Calculated results with some random noise added

Compound, Symmetry, Case, Method, Remark, Result
SiO2, P3221, "O-site N with an adjacent O vacancy, q = +1, α-quartz", approximate r2SCAN, "r2SCAN's barrier changed by -0.33 eV from the smaller supercell to the larger, so it may not be converged in the cell's size; In r2SCAN a form with the empty site further from the guest, or the host further rearranged, lies up to 1.1 eV below the lowest compact form; The r2SCAN search in 72 sites also met a path whose top is at only about 3.4 eV", migration barrier (in all three dimensions) 4.65 eV
CdTe, -, "Mn(i) with charge +2, zinc-blende, unpaired electrons: 5", approximate r2SCAN, "The lowest form's or the saddle's largest moves, in the smaller cell and then in HSE06, add up to over 0.8 Å, so HSE06's value is less sure", hopping barrier for long-range diffusion (in all three dimensions) 0.65 eV
orthorhombic Si2N2O, -, "Pd(i), q = 0", approximate HSE06, -, diffusion barrier (along [0 0 1]) 0.68 eV
MgO, Fm-3m, "Mg-site Ni with an adjacent Mg vacancy, q = -2, rock-salt, unpaired electrons: 2", approximate HSE06, -, migration barrier (in all three dimensions) 2.22 eV
Al2O3, C2/m, "diffusing La interstitials carrying total charge +3, θ-phase", approximate r2SCAN, -, migration enthalpy (along [0 1 0]) 1.65 eV
HfZrO4, Pc, "interstitial S diffusion, ordered ferroelectric, charge -2", approximate r2SCAN, "In r2SCAN a form with the displaced host atom further from the guest, or the host further rearranged, lies up to 0.2 eV below the lowest compact form", migration barrier (within the (0 1 0) plane) 1.18 eV
La2O3, P-3m1, "Mo_i with charge +2, hexagonal", approximate HSE06, "The lowest form's or the saddle's largest moves, in the smaller cell and then in HSE06, add up to over 0.8 Å, so HSE06's value is less sure; If the spin changes on the way, to 2 unpaired electrons, the barrier in r2SCAN could be as low as 2.43 eV; If the spin changes on the way, to 2 unpaired electrons, the barrier in HSE06 could be as low as 2.43 eV", migration enthalpy (within the (0 0 1) plane) 2.82 eV
rhombohedral LaAlO3, -, interstitial K atoms [+1], approximate HSE06, -, migration energy (in all three dimensions) 1.24 eV
rutile GeO2, -, mobile interstitial Be carrying total charge +2, approximate r2SCAN, -, hopping barrier for long-range diffusion (along [0 0 1]) 0.61 eV
hcp Ti, -, W_Ti-V_Ti pair, approximate r2SCAN, -, migration barrier (within the (0 0 1) plane) 0.87 eV
Pt, Fm-3m, "Zn_Pt + V_Pt complex, fcc", approximate r2SCAN, -, migration barrier (in all three dimensions) 1.6 eV
SiC, F-43m, "Cl(i) [+1], 3C", approximate HSE06, -, migration energy (in all three dimensions) 2.26 eV